Surrogate-model predictions

[surrogate r²SCAN+rVV10] cubic TbAs(100) deposited on cubic Pt(100): ideal work of separation = 3.2 J/m²
[surrogate r²SCAN+rVV10] Pm-3m PrB6(111) on P63mc MoN(11-20): ideal work of separation = 2.77 J/m²
[surrogate r²SCAN+rVV10] cubic PbSe(110) deposited on orthorhombic LaOS(201): ideal work of separation = 0.71 J/m²
[surrogate r²SCAN+rVV10] cubic V(100) deposited on cubic NbRuSb(100) (remark: this method failed a lab check: work of separation): ideal work of separation = 3.41 J/m²
[surrogate r²SCAN+rVV10] tetragonal CrO2(100) deposited on hexagonal CdSe(10-10) (remark: this method failed a lab check: work of separation): ideal work of separation = 0.75 J/m²
[surrogate r²SCAN+rVV10] AgMg(110)/Nb2O5(100) stack (remark: this method failed a lab check: a work of adhesion's change between two substrates): ideal work of separation = 1.35 J/m²
[surrogate r²SCAN+rVV10] R-3c Zr3O(11-23) on P63/mmc Co(10-10): ideal work of separation = 4.2 J/m²
[surrogate r²SCAN+rVV10] tetragonal Mo2N(101) deposited on cubic TiC(100): ideal work of separation = 3.99 J/m²